# Surrogate-model predictions for known or invented materials (not first-principles results)

We ran ML-r2SCAN on MnHNi2O3 (space group P21/c) and found that its m_h* is 4.1 m0.
When MnInAg3Se4 (space group P-1) is calculated with ML-r2SCAN+rVV10, the m_h* is 1.01 m0.
We ran ML-r2SCAN+rVV10 on C24H22CuN4O8 (space group P-1) (remark: without LO-TO splitting) and found that its highest phonon wavenumber at q = 0 (without LO–TO splitting) is 3475 cm⁻¹.
We ran ML-r2SCAN on IrCd3AlSc4Dy3 (space group P-1) and found that its plasma frequency is 1.99 eV.
We ran ML-r2SCAN on a dilute O solute in Ru (space group P63/mmc) and found that its ΔH_sol (elemental solute reference) is 1.23 eV.
We ran ML-r2SCAN on an amorphous SiO2/HfO2 stack with an oxide layer whose cations are 75% scandium and 25% strontium (remark: a learned potential made the glass; this method failed a lab check; the HfO2 is largely crystalline) and found that its V_th shift is -0.453 V.
We ran ML-r2SCAN+rVV10 on Au3RbS2 (space group P-3m1) and found that its shear modulus G is 7.4 GPa.
When Ag2LaCa3 (space group Pmc21) is calculated with ML-r2SCAN, the plasma frequency is 2.07 eV.
We ran ML-r2SCAN on non-crystalline (HfO2)0.708(Ta2O5)0.124(SiO2)0.169 (remark: a learned potential made the glass) and found that its static dielectric constant is 15.6.
When CaAg2SnTe3S (space group P1) is calculated with ML-r2SCAN and r2SCAN+rVV10, the optical permittivity ε_opt is 8.4.
When the interface between crystalline Ti3YN4 and a-Al2O3, with 7 interfacial O atoms per nm² is calculated with ML-r2SCAN (remark: a learned potential made the glass; this method failed a lab check), the EWF is 5.42 eV.
We ran ML-HSE06 on calcium hafnate(11-20) surface (space group R3c) (from the bulk band edges) and found that its ionization potential is 7.68 eV.
When FePdLa4 (space group Immm) is calculated with ML-r2SCAN, the heat of formation is -0.15 eV/atom.
When amorphous Al67Si33 oxynitride with 30% N is calculated with ML-r2SCAN+rVV10 (remark: a learned potential made the glass), the mass density (ρ) is 3.00 g/cc.
When Zr3CrPt2In2Al (space group Amm2) is calculated with ML-r2SCAN, the bulk modulus B_0 is 135 GPa.
We ran ML-r2SCAN+rVV10 on non-crystalline Si38C14N33H15 (at.%, mass density 2.604 g cm⁻³) (remark: a learned potential made the glass) and found that its modulus of elasticity in tension is 208 GPa.